Surrogate-model predictions

Compound, Theory, Remark, Ideal work of separation (W_sep) [J m⁻²]
tetragonal titanium hydride (101) on hexagonal zirconium diboride (10-11), estimated r2SCAN+rVV10, -, 2.66
cubic PaIr3(110) on cubic Mo3Al2C(110), estimated r2SCAN+rVV10, -, 5.31
cubic TmTl(110) on cubic LuIr2(110), estimated r2SCAN+rVV10, -, 3.51
C2/c Ta6S(100) on P63mc AlN(11-20), estimated r2SCAN+rVV10, this method failed a lab check: work of separation, 2.93
tetragonal copper aluminum disulfide (101) on tetragonal InGaP2(112) [zincblende (110)], estimated r2SCAN+rVV10, -, 0.95
cubic ScPt3(100) on hexagonal vanadium diboride (10-12), estimated r2SCAN+rVV10, -, 4.65
orthorhombic Y3Ge4(001) on cubic ruthenium aluminide (100), estimated r2SCAN+rVV10, -, 4.37
P4/nbm BaAl2Te4(100) on P63/mmc MnTe(10-10), estimated r2SCAN+rVV10, -, 0.29